ML-r²SCAN+rVV10 gives the orthorhombic aluminum titanate (010)/cubic boron arsenide (111)A interface, lattice match 3 (remark: this method failed a lab check) a work of interfacial separation of 1.53 J/m2.
ML-r²SCAN+rVV10 predicts that the tetragonal iron palladium (001)/tetragonal molybdenum dioxide (101) interface, lattice match 2 (remark: this method failed a lab check) has a work of interfacial separation of 3.22 J/m2.
ML-r²SCAN+rVV10 gives the orthorhombic Zr3AlN(021)/rock-salt magnesium oxide (100) interface, lattice match 2 (remark: this method failed a lab check) a work of interfacial separation of 1.00 J/m2.
ML-r²SCAN+rVV10 gives Fddd Sc2Se3(001) on P63/mmc CuAlO2(10-10) (remark: this method failed a lab check) a work of interfacial separation of 0.64 J/m2.
ML-r²SCAN+rVV10 gives P4/nmm BaHBr(001) on R-3m B6As(10-11) (remark: this method failed a lab check) a work of interfacial separation of 0.62 J/m2.
ML-r²SCAN+rVV10 gives F-43m InP(110) on R-3m RbTbS2(10-14), fit 2 (remark: this method failed a lab check) a work of interfacial separation of 0.54 J/m2.
ML-r²SCAN+rVV10 gives Fm-3m ScAs(100) on I-42m Cu2ZnGeS4(110) (remark: this method failed a lab check) a work of interfacial separation of 0.72 J/m2.
ML-r²SCAN+rVV10 predicts that Amm2 BaTiO3(010) on Pm-3m ThTe(110) (remark: this method failed a lab check) has a work of interfacial separation of 2.07 J/m2.
ML-r²SCAN+rVV10 gives the cubic potassium bromide (100)/tetragonal barium titanate (100) interface (remark: this method failed a lab check) a work of interfacial separation of 0.55 J/m2.
ML-r²SCAN+rVV10 predicts that P4/nmm ThOS(001) on Imm2 SrSi6N8(100) (remark: this method failed a lab check) has a work of interfacial separation of 1.47 J/m2.
ML-r²SCAN+rVV10 predicts that Im-3m Na(110) on P63/mcm Zr5Si3(10-10) (remark: this method failed a lab check) has a work of interfacial separation of 1.27 J/m2.
ML-r²SCAN+rVV10 gives the hexagonal Zr5Ge3(10-10)/rhombohedral bismuth triiodide (0001) interface (remark: this method failed a lab check) a work of interfacial separation of 1.80 J/m2.
ML-r²SCAN+rVV10 predicts that Fm-3m ThSe(100) on Pm-3m SrTiO3(100) (remark: this method failed a lab check) has a work of interfacial separation of 1.86 J/m2.
ML-r²SCAN+rVV10 predicts that the trigonal samarium oxysulfide (0001)/cubic strontium titanate (100) interface (remark: this method failed a lab check) has a work of interfacial separation of 1.43 J/m2.
ML-r²SCAN+rVV10 predicts that the rhombohedral NaHoS2(0001)/AlB2-type yttrium disilicide (11-20) interface (remark: this method failed a lab check) has a work of interfacial separation of 0.54 J/m2.
ML-r²SCAN+rVV10 gives the cubic HfW2(110)/cubic indium antimonide (110) interface (remark: this method failed a lab check) a work of interfacial separation of 2.82 J/m2.
ML-r²SCAN+rVV10 gives the face-centered cubic silver(111)/tetragonal tantalum arsenide (101) interface (remark: this method failed a lab check) a work of interfacial separation of 2.05 J/m2.
ML-r²SCAN+rVV10 predicts that the chalcopyrite magnesium germanium phosphide (001)/tetragonal Bi2OS2(001) interface (remark: this method failed a lab check) has a work of interfacial separation of 0.77 J/m2.
ML-r²SCAN+rVV10 predicts that Ibam Ba2ZnSb2(110) on P63/mmc Hf(0001) (remark: this method failed a lab check) has a work of interfacial separation of 1.48 J/m2.
ML-r²SCAN+rVV10 gives the orthorhombic strontium zirconate (001)/hexagonal tungsten carbide (10-10) interface (remark: this method failed a lab check) a work of interfacial separation of 1.86 J/m2.
ML-r²SCAN+rVV10 predicts that the cubic rhodium silicide (110)/cubic Co2MnSi(111) interface, lattice match 3 (remark: this method failed a lab check) has a work of interfacial separation of 4.40 J/m2.
ML-r²SCAN+rVV10 gives Fm-3m NiSi2(111) on Fm-3m PbSe(111) (remark: this method failed a lab check) a work of interfacial separation of 0.50 J/m2.
ML-r²SCAN+rVV10 predicts that the rhombohedral RbErS2(0001)/NaCl-type neodymium antimonide (100) interface (remark: this method failed a lab check) has a work of interfacial separation of 0.24 J/m2.
ML-r²SCAN+rVV10 gives the cubic rubidium fluoride (100)/tetragonal thorium oxytelluride (001) interface (remark: this method failed a lab check) a work of interfacial separation of 0.19 J/m2.